Task: estimate the ML-r²SCAN+U and HSE06 result for MgMn3O4 [Pm-3m, cubic].
Answer: static dielectric constant κ 16.1

Task: estimate the ML-DFT-r2SCAN result for Zn2WMoN4 [P-6m2, hexagonal].
Answer: static dielectric constant κ 26.5

Task: estimate the ML-r²SCANh result for Sr4As2O [I4/mmm, tetragonal].
Answer: static dielectric constant κ 30.4

Task: estimate the ML-r²SCAN and r²SCAN+rVV10 result for YTeI [Pmmn, orthorhombic].
Answer: static dielectric constant κ 10.6

Q: What does ML-r²SCAN+rVV10 give for Li5SiP3 [Cc, monoclinic]?
A: The static dielectric constant κ is 14.2.

Task: estimate the ML-DFT-r2SCAN result for Al2InGaAg2Se6 [I-4, tetragonal].
Answer: static dielectric constant κ 11.6

Task: estimate the ML-r²SCAN and r²SCAN+rVV10 result for Tl2SrTe2 [R-3m, rhombohedral].
Answer: static dielectric constant κ 17.3

Q: What does ML-DFT-r2SCAN give for La2Al12Se7S9 [P4_12_12, tetragonal]?
A: The static dielectric constant κ is 9.2.

Q: What does ML-r²SCAN and r²SCAN+rVV10 give for Mg2CdO3 [Fmm2]?
A: The static dielectric constant κ is 7.7.

Task: estimate the ML-DFT-r2SCAN result for C16H9CrMnO7 [P-1, triclinic].
Answer: static dielectric constant κ 4.45

Task: estimate the ML-DFT-r2SCAN result for SrCa2WN4 [Pmn2_1, orthorhombic].
Answer: static dielectric constant κ 10.3

Q: What does ML-r²SCAN and HSE06 give for MgBe4N4 [R-3m, rhombohedral]?
A: The static dielectric constant κ is 11.4.

Q: What does ML-DFT-r2SCAN give for CaTa2O6 [Pbam]?
A: The static dielectric constant κ is 42.8.

Task: estimate the ML-r²SCAN, with PBEsol+U's ε∞ result for Al3ReO8 [Cmmm].
Answer: static dielectric constant κ 22.9

Q: What does ML-r²SCAN+U give for MnFe2Ti3(PO4)6 [P1, triclinic]?
A: The static dielectric constant κ is 11.5.

Q: What does ML-PBE0 give for ScHf2PSe8 [Immm]?
A: The static dielectric constant κ is 13.2.